A fitted model's guesses for real and hypothetical materials (not simulated directly):

ML-r²SCAN run on amorphous Co42Fe25Nb22Ta11 (remark: a learned potential made the glass) finished: density ρ = 9.83 g/cm³
ML-r²SCAN, averaged at 300 K, over all directions run on tetragonal Li3Ga4Si2Se3 [P-4, No. 81] finished: ⟨mh*⟩ = 0.65 mₑ
ML-r²SCAN run on triclinic Y2SeO2 [P-1, No. 2] finished: ε_inf = 5.03
ML-r²SCAN run on crystalline Hf3VC4/HfO2 stack (remark: a learned potential made the glass; this method failed a lab check) finished: effective work function (EWF) = 4.30 eV
ML-r²SCAN with HSE06 band edges run on CaAl2 on Ge(111) (remark: this method failed a lab check) finished: Schottky barrier Φn = 0.48 eV
ML-r²SCAN+rVV10 run on Ti2GaC (0001) (P6_3/mmc)/CoPt (001) (P4/mmm) (remark: this method failed a lab check) finished: interface separation energy = 5.80 J m⁻²
ML-r²SCAN+rVV10 with HSE06 band edges run on monolayer ZrNCl on an IrTe2 electrode (remark: this method failed a lab check) finished: Schottky barrier Φn = 0.45 eV
ML-r²SCAN+rVV10 run on monoclinic Ba6Ga2Hg5Te3Se11 [C2/m, No. 12], at 300 kelvin finished: isotopically pure κph = 0.42 W/(m K)
ML-r²SCAN+rVV10 run on amorphous Sb61Al39 oxide (remark: a learned potential made the glass) finished: formation energy per atom = -2.05 eV per atom
ML-r²SCAN+rVV10 run on Re (0001)/NiSi2 (110) interface (remark: this method failed a lab check) finished: work of interfacial separation per unit area = 4.20 J m⁻²
ML-r²SCAN run on orthorhombic SnCe3O8 [Immm, No. 71], (011) slab finished: r²SCAN ΔE_ads(O) = 3.28 eV
ML-HSEsol run on orthorhombic Cs20Zn5Te9S6 [Amm2, No. 38] finished: predicted energy gap = 2.58 eV
ML-HSE06 with spin-orbit coupling where it matters, averaged at 300 K, over all directions run on Mg2Zr5Fe3N10 [P-1], carriers: holes finished: average hole effective mass (HSE06) = 2.82 mₑ
ML-r²SCAN run on SrAl5Si2 [R32] finished: K0 = 67 GPa
ML-r²SCAN run on a-Si0.48Ta0.46B0.06O2.2 (remark: a learned potential made the glass) finished: static relative permittivity = 8.6
ML-r²SCAN run on cubic Ga4GeS4 [F-43m, No. 216], neutral vacancy on the S sublattice (V_S), S-rich limit finished: energy of formation = 2.98 eV
ML-HSE run on monoclinic HfVO4 [C2/m, No. 12], native O interstitial (O_i) (remark: further charges may be stable) finished: E(0/−) - E_VBM = 1.59 eV
ML-r²SCAN+U+rVV10 run on monoclinic W2Pt3O15 [P2_1, No. 4], (001) slab finished: ionization energy = 7.85 eV
ML-r²SCAN+rVV10 with HSE06 band edges run on film of SrZnO2 (001) (Pnma) on ThSe2 (101) (Pnma) finished: valence band offset Ev(SrZnO2) − Ev(ThSe2) = -1.97 eV
ML-r²SCAN+rVV10 run on monoclinic Si12H23NO4 [Cc, No. 9] finished: electron effective mass m* = 3.1 mₑ
ML-r²SCAN+rVV10 run on monolayer MoSSe (S side down) on Al(111) finished: energy per unit area to separate the interface into unrelaxed slabs = 0.47 J m⁻²
ML-r²SCAN+rVV10 run on amorphous gallium indium zinc oxide (In/(Ga+In+Zn) = 0.28, Zn/(Ga+In+Zn) = 0.08) (remark: a learned potential made the glass) finished: modulus of elasticity in tension = 112 GPa
ML-GGA-PBEsol run on Lu4O5 [Cc] finished: elastic shear modulus = 71 GPa
ML-r²SCAN+rVV10 run on Os(0001) on C-ended W2C(110) (ζ-Fe2N structure) (remark: this method failed a lab check) finished: work of interfacial separation per unit area = 4.15 J m⁻²